C3S2 [Cmce] was studied in ML-DFT-r2SCAN, where its shear modulus G equals 4.37 GPa.
Within ML-r2SCAN+rVV10 with HSE06 band edges, Sn on the Na site (Sn_{Na}) in monoclinic Na3GaS3 [P21/c] (remark: further charges may be stable) is found to have an acceptor level (0/−) above Ev of 2.77 eV.
Within ML-DFT-r2SCAN, Nb3Tl on amorphous HfO2 (remark: a learned potential made the glass) is found to have an unrelaxed Wad of 1.31 J/m2.
Within ML-DFT-r2SCAN, triclinic CsMnS3 [P-1] is found to have a room-temperature resistivity of 145 μΩ-cm.
Within ML-r2SCAN with hybrid band edges, a-Dy0.6Al0.4O1.5 on top of Si3Ge (remark: a learned potential made the glass; this method failed a lab check; 4f levels left out) is found to have a CBM of Dy0.6Al0.4O1.5 relative to Si3Ge of 2.05 eV.
Within ML-r2SCAN+rVV10, melt-quenched amorphous yttrium zirconium aluminum niobium oxide (Y0.44Zr0.25Al0.16Nb0.15O1.775) (remark: a learned potential made the glass) is found to have a Young's modulus of 121 GPa.
the W/diamond(001) interface was studied in ML-DFT-r2SCAN, where its areal energy density of the interface equals 4.42 J/m2.
tetragonal MgGa2SnAs4(110) surface [I-42m] (from the bulk band edges) was studied in ML-r2SCAN+rVV10, where its ionization energy equals 5.22 eV.
monoclinic Sc4TaN5 [C2/m] was studied in ML-DFT-r2SCAN, where its room-temperature resistivity equals 21.5 μΩ-cm.
tetragonal Mn2CoRu [I-4m2] was studied in ML-DFT-r2SCAN (remark: without LO-TO splitting), where its top zone-centre optical mode equals 256 cm-1.
the GaSb/InSb heterojunction (substrate: GaAs(001)) was studied in ML-HSE06 + spin-orbit coupling (remark: this method failed a lab check), where its VBM of GaSb relative to InSb equals -0.28 eV.
tetragonal CdBeO2 [I-42d] was studied in ML-DFT-r2SCAN, where its valence-band hole effective mass equals 1.79 m_0.
Within ML-DFT-HSE06, Sn on the Bi site (Sn_{Bi}) in orthorhombic bismuth sulfide [Pnma] (remark: further charges may be stable) is found to have an acceptor level (0/−) above Ev of 0.86 eV.
tetragonal Tl2BaGeS4 [I-42m] was studied in ML-DFT-HSE06, where its estimated energy band gap equals 1.85 eV.
Within ML-r2SCAN with HSE06 band edges, the ScCu2Ga/diamond(111) interface (remark: this method failed a lab check) is found to have a ΦBn of 4.09 eV.
Within ML-DFT-HSE06, orthorhombic LaBi3P7N3O19 [C222] is found to have an estimated energy band gap of 4.65 eV.
Within ML-DFT-r2SCAN, DyThAl [Pnma] is found to have a shear modulus G of 31.0 GPa.
Within ML-DFT-r2SCAN, orthorhombic Sr2Y6Sc4Cu8Pt3 [Pmn21] is found to have an unscreened plasma frequency of 2.08 eV.
Within ML-DFT-r2SCAN, hexagonal ScGaO2 [P63/mmc] is found to have a compression modulus of 133 GPa.
Within an ML model of a learned potential, amorphous Si13Sb8Te79 is found to have a mass density of 5.28 g cm⁻³.
rhombohedral Zr2SiN [R-3m] was studied in ML-r2SCAN+rVV10, where its compression modulus equals 175 GPa.
melt-quenched amorphous Te-As-Ge-Se (21 at.% As, 17 at.% Ge and 6 at.% Se, balance Te) was studied in ML-DFT-r2SCAN (remark: a learned potential made the glass), where its static relative permittivity equals 21.8.
Ag(001) on InTaO4(−111) (wolframite structure) was studied in ML-r2SCAN+rVV10 with HSE06 band edges, where its ΦBn equals 2.05 eV.
Within ML-r2SCAN+rVV10, melt-quenched amorphous tantalum magnesium zirconium oxide (Ta0.46Mg0.34Zr0.2O1.89) (remark: a learned potential made the glass) is found to have a mass density of 6.44 g cm⁻³.